Crystal  Functional  Remark  Result
glassy SiTaTiOx (Si:Ta:Ti = 79:11:10)  ML-r²SCAN  a learned potential made the glass  estimated Eg including tail states 3.91 eV
amorphous Si13As14Se73  ML-HSE06  a learned potential made the glass  estimated band gap Eg excluding band-tail states 2.43 eV
glassy As–Te–S (18 at.% As, 14 at.% Te and 68 at.% S)  ML-r2SCAN+D3  a learned potential made the glass  estimated band gap Eg excluding band-tail states 1.63 eV
glassy aluminum silicon tantalum oxynitride (Al₀.₄₇Si₀.₄₂Ta₀.₁₁O₀.₉₆₈N₀.₅₆₈)  ML-HSE06  a learned potential made the glass  estimated Eg including tail states 3.83 eV
amorphous As62Si38  ML-HSE06  a learned potential made the glass  estimated band gap Eg excluding band-tail states 1.93 eV
amorphous Si78Ta16Al6 oxynitride with 21% N  ML-HSE06  a learned potential made the glass  estimated Eg including tail states 3.67 eV
glassy Ge₀.₇₂Y₀.₂₈Ox  ML-HSE06  a learned potential made the glass  estimated Eg including tail states 4.75 eV
glassy silicon tantalum oxynitride (Si₀.₅Ta₀.₅O₂.₀₅₃N₀.₁₃₁)  ML-r²SCAN  a learned potential made the glass  estimated Eg including tail states 3.31 eV
amorphous Te15S85  ML-HSE06  a learned potential made the glass  estimated band gap Eg excluding band-tail states 2.44 eV
glassy Ge–Sb–Te–Se (26 at.% Ge, 10 at.% Sb, 9 at.% Te and 55 at.% Se)  ML-r2SCAN+D3  a learned potential made the glass  estimated band gap Eg excluding band-tail states 1.53 eV
glassy Sb–S (85 at.% Sb and 15 at.% S)  ML-r2SCAN+D3  a learned potential made the glass  estimated band gap Eg excluding band-tail states 1.04 eV
glassy lanthanum silicon yttrium magnesium oxynitride (La₀.₄₇Si₀.₃₇Y₀.₁Mg₀.₀₆O₀.₉₈₉N₀.₄₄₄)  ML-r²SCAN  a learned potential made the glass  estimated Eg including tail states 3.04 eV
glassy silicon aluminum yttrium scandium oxynitride (Si₀.₇₂Al₀.₁₄Y₀.₁₁Sc₀.₀₃O₁.₀₀₉N₀.₅₆₇)  ML-HSE06  a learned potential made the glass  estimated Eg including tail states 4.45 eV
amorphous Si57Y34Sc9 oxynitride with 23% N  ML-r²SCAN  a learned potential made the glass  estimated Eg including tail states 3.62 eV
glassy titanium silicon oxynitride (Ti₀.₅₉Si₀.₄₁O₁.₇₆₉N₀.₁₅₄)  ML-HSE06  a learned potential made the glass  estimated Eg including tail states 3.56 eV
glassy magnesium silicon scandium oxynitride (Mg₀.₄₈Si₀.₃₅Sc₀.₁₇O₀.₇₆₃N₀.₄₄₈)  ML-HSE06  a learned potential made the glass  estimated Eg including tail states 3.97 eV
glassy Sb–Te (19 at.% Sb and 81 at.% Te)  ML-r2SCAN+D3  a learned potential made the glass  estimated band gap Eg excluding band-tail states 0.85 eV
glassy Y₀.₄₉Mg₀.₂₄Si₀.₁₄Ti₀.₁₃Ox  ML-HSE06  a learned potential made the glass  estimated Eg including tail states 4.71 eV
glassy silicon scandium oxynitride (Si₀.₉₇Sc₀.₀₃O₁.₅₉₅N₀.₂₆)  ML-HSE06  a learned potential made the glass  estimated Eg including tail states 4.90 eV
glassy silicon aluminum oxynitride (Si₀.₇₃Al₀.₂₇O₁.₀₉₃N₀.₅₁₄)  ML-HSE06  a learned potential made the glass  estimated Eg including tail states 4.73 eV
amorphous As14Ge15Si11Se24S36  ML-HSE06  a learned potential made the glass  estimated band gap Eg excluding band-tail states 2.62 eV
amorphous Si45Y23La16Al16 oxide  ML-HSE06  a learned potential made the glass  estimated Eg including tail states 5.72 eV
amorphous Si88Sr12 oxide  ML-r²SCAN  a learned potential made the glass  estimated Eg including tail states 4.45 eV
glassy Ge–As–Se (37 at.% Ge, 23 at.% As and 40 at.% Se)  ML-HSE06  a learned potential made the glass  estimated band gap Eg excluding band-tail states 1.75 eV
amorphous Al76Sb24 oxynitride with 34% N  ML-HSE06  a learned potential made the glass  estimated Eg including tail states 3.23 eV
amorphous Y54Si40Ti6 oxynitride with 10% N  ML-HSE06  a learned potential made the glass  estimated Eg including tail states 4.24 eV
glassy Ga–Se (13 at.% Ga and 87 at.% Se)  ML-HSE06  a learned potential made the glass  estimated band gap Eg excluding band-tail states 1.90 eV
amorphous As53Mg47 oxynitride with 30% N  ML-HSE06  a learned potential made the glass  estimated Eg including tail states 3.57 eV
glassy As–Te–S (38 at.% As, 42 at.% Te and 20 at.% S)  ML-HSE06  a learned potential made the glass  estimated band gap Eg excluding band-tail states 1.59 eV
amorphous La48Si30Ti14Y8 oxide  ML-r²SCAN  a learned potential made the glass  estimated Eg including tail states 3.76 eV
glassy Ge–Sb–Te (20 at.% Ge, 11 at.% Sb and 69 at.% Te)  ML-r2SCAN+D3  a learned potential made the glass  estimated band gap Eg excluding band-tail states 0.91 eV
glassy Ge–As–S (30 at.% Ge, 7 at.% As and 63 at.% S)  ML-r2SCAN+D3  a learned potential made the glass  estimated band gap Eg excluding band-tail states 2.23 eV